Surrogate-model predictions for known or invented materials (not first-principles results).

Zr8GaSn2Ru4Rh3 (space group P4/mmm); ML-DFT (r2SCAN); estimated E_gap with SO coupling 0.0 eV
C3H6Br2Cu2N6 (space group P21/m); ML-hybrid DFT (HSE06); estimated smallest valence-to-conduction band separation at the same k-point 4.1 eV
monoclinic SnSi3O8 (space group P2_1/c, no. 14), Pd at an interstitial site; ML-r²SCAN, against HSE06's band edges; distance of the deepest charge transition level from the closer band edge 2.3 eV
hexagonal RbLi2Sc3O6(10-10) (space group P6_3/mmc, no. 194); ML-DFT (r2SCAN); estimated band gap at the surface 3.4 eV